A machine-learned model estimated all of the following values to approximate the stated functional; they are not calculations or measurements. Some random noise has been added.

With exchange and correlation described by ML-predicted DFT-HSE06, the pair binding energy for neutral defects (energy released on pairing) for interstitial Fe next to interstitial Pt in zinc-blende InP (F-43m) is about 1.5 eV.
For a system consisting of Au(001) in contact with CuAl2-structured W2B(101) across an interface containing O at an areal density of 10.5 nm^-2 (remark: this method has passed no lab check, and failed one on pairs that react), the ML-predicted r2SCAN+rVV10 interfacial work of separation (both surfaces relaxed, impurity retained by the one that binds it more strongly) is 0.6 J/m².
ML-predicted DFT-HSE06 | an interstitial Cl atom trapped by a vacancy decorated with one Sn on adjacent substitutional sites in diamond cubic Si (Fd-3m) | neutral-interstitial binding energy | 2.69 eV
Applied to an interface between Zr3Au and Si(110) containing the Pd interstitial (remark: an idealized interface), ML-predicted DFT-r2SCAN gives the energy of segregation (dopant at the optimal interface site minus dopant in the semiconductor) as about -2.4 eV.
For reference, the ML-predicted DFT-r2SCAN energy of segregation (dopant at the optimal interface site minus dopant in the semiconductor) for Nb3Ga2 (relaxed from COD 1523839) on Si(110) with one Zn atom in place of a host Si atom at the interface (remark: an idealized interface) is -2.1 eV.
Method: ML-predicted DFT-r2SCAN; property: separation energy per unit area (after relaxation, impurity kept on the side that minimizes the energy); structure: W(110) in contact with rock salt-structured NaF(001) across an interface containing 2/3 ML of F (remark: not checked against measurements); value: about 0.3 J/m².
The ML-predicted DFT-HSE06 binding energy Eb (positive if bound) for neutral defects for the Cr_Si-Ni_Si complex in diamond cubic Si is 0.8 eV.
